Within ML-r2SCAN+rVV10, R3m InSe(0001) on P63/m PrBr3(11-20) (remark: this method failed a lab check) is found to have a work of separation of 0.1 J/m².

amorphous Ge48Ga9Te43 was studied in ML-r2SCAN with HSE06's shift (remark: a learned potential made the glass; this method failed a lab check), where its predicted Tauc gap equals 0.4 eV.

Within ML-HSE06 hybrid DFT, KCd2MnO4(OH)4 [P-1] is found to have a predicted band gap of 2.0 eV.

Within ML-HSE06 hybrid DFT, InBr2 [P-4m2] is found to have an electronic permittivity of 3.9.

amorphous Mg0.17Te0.83 was studied in ML-r2SCAN with HSE06's shift (remark: a learned potential made the glass; this method failed a lab check), where its predicted Tauc gap equals 0.8 eV.

Nb4Li7Mo8Se8S16 [R3m] was studied in ML-r2SCAN meta-GGA, where its predicted band gap equals 0.0 eV.

Within ML-r2SCAN+rVV10, YZrPSe(10-17) surface [R3m] is found to have a surface energy of 1.4 J/m2.

iridium monosilicide on amorphous alumina, with 7 interfacial O atoms per nm² was studied in ML-r2SCAN meta-GGA (remark: a learned potential made the glass), where its unrelaxed work of separation equals 2.7 J/m².